Estimated by a model fitted to DFT

Calculations on RbLaO2(0001) covered by gallium(100) with estimated r2SCAN+rVV10 (remark: this method failed a lab check: work of separation) yield a work of separation of 0.4 J/m^2.